## HfO2 covered by crystalline W3TiN4, interfacial oxygen 2 nm⁻²
ML-r²SCAN results
remark: a learned potential made the glass; this method failed a lab check
effective work function (EWF): 4.20 eV

## monolayer WSi2N4 on Mo(100)
ML-r²SCAN+rVV10 with HSE06 band edges results
remark: this method failed a lab check
Schottky barrier Φn: 0.28 eV

## trigonal Nb(BO3)(TeO3) (#143)
ML-r²SCAN+rVV10 results
predicted bandgap: 3.21 eV

## rhombohedral Pt-Ag-Zn compound Pt2AgZn (#166)
ML-r²SCAN results
shear modulus of elasticity: 58 GPa

## rhombohedral Hf4Zr6Sc10Ga3Bi2Pd3 (#166)
ML-r²SCAN results
bulk modulus B0: 94 GPa

## Ga2AsP (001) contacted by Rh2Sb
ML-r²SCAN results
specific interfacial energy: 0.52 J/m²

## P6/mmm HfB2(10-11) on P-3m1 Ge2Sb2Te5(0001)
ML-r²SCAN+rVV10 results
remark: this method failed a lab check
interfacial work of separation: 0.92 J/m²

## Mn3TeO8 (P1)
ML-HSE results
optical dielectric constant: 5.77

## amorphous tantalum magnesium silicon oxynitride (Ta0.6Mg0.24Si0.16O1.602N0.305)
an ML model of a learned potential results
density ρ: 6.01 g cm⁻³

## orthorhombic rhodium palladium silicide (Rh2PdSi3) (#19)
ML-r²SCAN results
ωp: 2.45 eV

## tetragonal Mg-Mn-Pd compound Mg3MnPd4 (#123), (110) face
ML-r²SCAN results
specific surface energy: 1.35 J/m²

## cubic Ta-Mn-Co compound TaMnCo4 (#216), (100) face
ML-r²SCAN results
work function Φ: 4.34 eV

## monoclinic potassium nickel oxide (K2Ni5O10) (#12)
ML-r²SCAN+U results
ΔHf: -1.06 eV/atom

## amorphous Te45Hf30Ta25 oxide
ML-r²SCAN with HSE06's shift results
remark: a learned potential made the glass; this method failed a lab check
predicted E_Tauc: 3.99 eV

## Al(001) on MgF2(110) (rutile structure)
ML-r²SCAN+rVV10 with HSE06 band edges results
Schottky barrier Φn: 2.36 eV

## orthorhombic TlRa2LaCu2O7 (#25), Mg_{La} center, optimal growth conditions for forming the defect
ML-r²SCAN with HSE06 band edges results
remark: further charges may be stable
formation energy for EF in the middle of the band gap: 1.58 eV

## hexagonal zirconium chromium germanide (ZrCr6Ge6) (#191)
ML-r²SCAN results
shear modulus of elasticity: 108 GPa

## Co(Rh) alloy at 750 K
ML-r²SCAN results
GB segregation free energy: -0.22 eV

## tetragonal La2K2O2TeS (#99), V_{Te} center, optimal growth conditions for forming the defect
ML-r²SCAN with HSE06 band edges results
remark: further charges may be stable
formation energy for EF in the middle of the band gap: -0.57 eV

## TaRuSb (110)/Ba3In2O6 (001)
ML-r²SCAN+rVV10 with HSE06 band edges results
valence band offset (TaRuSb relative to Ba3In2O6): 1.99 eV

## orthorhombic Ba-Pd compound Ba2Pd3 (#63), (110) face
an ML model of the study of adsorption in HSE06+D4 (starting from r²SCAN's structures) results
adsorption energy of oxygen from HSE06 with the D4 dispersion correction: -0.41 eV

## MgCu2 (100) contact on TlSbTe2 (0001)
ML-r²SCAN+rVV10 with HSE06 band edges results
remark: this method failed a lab check
Schottky barrier Φn: -0.21 eV

## RaSiO3 (P-1)
ML-r²SCAN results
direction-averaged coefficient of linear thermal expansion (CLTE) at room temperature: 10.9 10⁻⁶/K

## Co2AlSi2 (11-20) contact on Mg3Sb2 (10-11)
ML-r²SCAN+rVV10 with HSE06 band edges results
remark: this method failed a lab check
Schottky barrier Φn: 0.20 eV